Estimates, from a fitted model

For each compound: ML-estimated bulk modulus [gigapascals]; ML-estimated Debye temperature [K]; ML-estimated formation enthalpy per atom [eV/atom]; ML-estimated thermal conductivity [W m⁻¹ K⁻¹]; ML-estimated melting point [K]
LaNi0.82Al0.18O3 | 165, 438, -2.71, 3.2, 1800
Cu0.95Cr0.05O | 131, 358, -0.86, 4.7, 1400
GdEuO3 | 142, 374, -3.62, 3.8, 2400
GeNb | 171, 417, -0.48, 16, 2000
CeCu1.88Ag0.12Ge2 | 95, 309, -0.54, 16, 1500
Nb5Rh | 198, 319, -0.18, 31, 2000
K0.997Ag0.003AlSiO4 | 58, 499, -3.15, 2.8, 1600
Cl0.92Br0.08 | 6.9, 149, -0.15, 1.0, 190
Eu4H16N2O11 | 53, 379, -1.62, 2.9, 860
FeNb3O6 | 187, 488, -2.48, 2.8, 1800
K0.9Na1.1MgC2O6 | 57, 482, -2.14, 2.4, 1100
Hf0.6Ta0.4C0.94 | 278, 558, -1.03, 33, 3900
MnGaCu2 | 108, 300, -0.12, 47, 1200
BaTi2MnO7 | 121, 475, -3.01, 1.8, 1700
TiSiO4 | 173, 727, -3.20, 6.1, 1700
Sr3Cr2(SiO4)3 | 146, 607, -3.13, 3.7, 2100
InSbBr6 | 12.3, 128, -0.80, 0.46, 540
Rb2GeBr6 | 13.5, 133, -1.34, 0.58, 750
Mg(NH3)2Cl2 | 23.1, 376, -0.87, 2.5, 600
KSrH3 | 23.5, 331, -0.48, 3.8, 1000
Ag2NiGe | 118, 244, 0.00, 29, 950
K3PN6O19 | 19.7, 256, -0.83, 1.3, 540
Sr(BrO3)2 | 31.9, 257, -0.82, 1.6, 780
Ti0.99Ge0.01S2 | 45.0, 330, -1.43, 5.6, 1400